A fitted model's guesses for materials that may not exist.

[ML-r2SCAN] GaTlO₃ (Pcca, no. 54): rigidity modulus = 44.2 GPa
[ML-r2SCAN+rVV10] C₂H₆P₂Te₆ (P2₁/c, no. 14): electron effective mass = 0.45 mₑ